Ag3ZnNb3 (P63/m); ML-r2SCAN meta-GGA; CIELAB lightness: 81